Approximate values: calculated results with some random noise added.

What does approximate HSE give for the pair binding energy (positive if bound) for Fermi level at the valence band maximum of oxygen in an interstitial position paired with a substitutional arsenic atom in c-silicon? 0.1 eV.
With the approximate r²SCAN functional, the per-defect segregation energy for a 2-fold supercell of a Σ19(331) grain boundary in rhodium with interstitial silicon at site 2, interstitial boron at site 3, and host atoms replaced by boron at the spacious site and by silicon at the compressed site works out to -0.6 eV.
The approximate r²SCAN with HSE06 band edges result for the n-type Schottky barrier of the GaN(101̄0)–VB interface (remark: this method failed its lab check) is about 1.31 eV.
The approximate HSE06 with spin–orbit coupling prediction for the CBM of the second layer relative to the first layer of an InAs₀.₄₃₇₅P₀.₅₆₂₅/GaP₀.₃₁₂₅Sb₀.₆₈₇₅ heterostructure, coherently strained to (001)-oriented InP is 0.61 eV.
Estimated pair binding energy (positive if bound) for neutral defects for a gallium vacancy defect paired with a zinc atom occupying a gallium lattice site in zinc-blende gallium(III) arsenide (remark: Zn_Ga–v_Ga(0) can rearrange into a lower defect; the host may rearrange around Zn_Ga–v_Ga(0); Zn_Ga–v_Ga can rearrange into a lower defect; v_Ga can rearrange into a lower defect) (approximate HSE): 0.60 eV.
Density functional theory with approximate HSE puts the migration energy for two-dimensional diffusion in the (0 0 1) plane for phosphorus hopping between interstitial positions in rhombohedral yttrium oxyfluoride (5+ charge state) (remark: r2SCAN's barrier changed by -0.77 eV from the smaller supercell to the larger, so it may not be converged in the cell's size; In r2SCAN another form that isn't compact lies up to 0.1 eV below the one that the barrier counts from; In r2SCAN the search met a form with two or more host atoms on other elements' sites, 4.0 eV under the path's top; The r2SCAN search in 96 sites also met a path whose top is at only about 1.8 eV; The lowest form's or the saddle's largest moves, in the smaller cell and then in HSE06, add up to over 0.8 Å, so HSE06's value is less sure) at 2.75 eV.
Approximate r²SCAN puts the work of separation W_sep without relaxation for Ti3Zr on amorphous Al2O3 (remark: a learned potential made the glass) at about 4.5 J/m2.
Evaluating the trap depth E_c − E_t (0/−1) for a zinc atom occupying a copper lattice site paired with a zinc atom occupying a copper lattice site in cuprite (dicopper oxide) (remark: the host may rearrange around Zn_Cu–Zn_Cu(-1)) with approximate HSE gives -0.2 eV.
Next is a (10-12) grain boundary in Ru with S for its tight atom, where approximate LDA (Quantum ESPRESSO, on a learned potential's structure, mesh ang: 32) puts the per-defect segregation energy at about -1.5 eV.
In this work, the pair binding energy (positive if bound) for (Sc_Hf–W_Hf)• from Sc_Hf′ + W_Hf•• for a tungsten atom occupying a hafnium lattice site paired with a scandium atom occupying a hafnium lattice site in HfZrO₄ (HZO) (Pc, no. 7, an ordered alloy) at the approximate HSE level is about 0.50 eV.
At the approximate r²SCAN+rVV10 with HSE06 band edges level, the VBM of the bottom layer relative to the top layer for SnO on HfS2 (remark: this method failed a lab check: barrier for holes) is -0.80 eV.
If approximate PBE0 is used for an oxygen vacancy defect paired with a sulfur atom occupying an oxygen lattice site in β-gallia, the resulting trap level E_t − E_v (+4/+2) is about 0.99 eV.
